Machine-learning estimates for real and hypothetical materials

AlAsSb (Sb content 75%)/GaAsSb (Sb content 81.25%), (001) orientation, at the in-plane lattice constant of GaAs
functional: ML-HSE06+SOC
predicted energy gap of AlAs₀.₂₅Sb₀.₇₅: 0.87 eV